{"compound": "Pt2In3 (01-12)", "space_group": "No. 164", "method": "ML-DFT (r2SCAN)", "work function [eV]": 4.4}
{"compound": "Pd3PtSb (0 0 1)", "space_group": "No. 12", "method": "ML-RPBE", "adsorption energy of CO by RPBE [eV]": -1.4}
{"compound": "Rb4Li6BiB3S11", "space_group": "No. 62", "method": "ML-hybrid DFT (HSE06)", "estimated band gap [eV]": 3.5}
{"compound": "RhFeO3", "space_group": "No. 160", "method": "ML-PBEsol+U", "remark": "without LO-TO splitting", "highest zone-center phonon frequency [cm⁻¹]": 632}